Machine-learning estimates, not calculations

crystal; method; remark; result
cubic nickel monoaluminide (110)/orthorhombic strontium zirconate (001) junction; estimated r2SCAN+rVV10; this method failed a lab check: work of separation; work per unit area to separate the interface into two free surfaces 1.5 J m⁻²
Pt3Sn(111) on CdF2(111) (fluorite structure); estimated r2SCAN+rVV10; this method failed a lab check: a work of adhesion's change between two substrates; reversible work per unit area to separate the interface into two free surfaces 0.72 J m⁻²
P6422 TaSi2(10-10) on Fm-3m Pt(111); estimated r2SCAN+rVV10; -; work per unit area to separate the interface into two free surfaces 4.68 J m⁻²
tetragonal yttrium disilicide (001)/rhombohedral KTbS₂(10-11) junction; estimated r2SCAN+rVV10; this method failed a lab check: work of separation; work per unit area to separate the interface into two free surfaces 0.57 J m⁻²
cubic TiRe(100)/cubic tantalum nitride (100) junction; estimated r2SCAN+rVV10; -; work per unit area to separate the interface into two free surfaces 7 J m⁻²
B-ended rhenium diboride (0001) (rhenium diboride type)/CuPd(110) interface; estimated r2SCAN+rVV10; this method has passed no lab check, and failed one on pairs that react; reversible work per unit area to separate the interface into two free surfaces 2.99 J m⁻²
P-3m1 Co2AlSi2(01-11) on P63/mmc PtSn(10-10); estimated r2SCAN+rVV10; -; work per unit area to separate the interface into two free surfaces 1.78 J m⁻²
cubic aluminum(111)/monoclinic Co₂Al₉(101) junction; estimated r2SCAN+rVV10; -; work per unit area to separate the interface into two free surfaces 2.6 J m⁻²